Estimated by a model fitted to DFT

[ML-estimated HSE06] HfSiO4 (I41/amd), B on Si's site next to Zn on Hf's site (remark: shallow levels aren't counted): (1-/2-) CTL above the VBM = 1.94 eV